# Neural-network predictions for known or invented materials

We ran an ML model of a learned potential on amorphous Ge24Sb15Si1Te60 and found that its density (d) is 5.64 g/cc.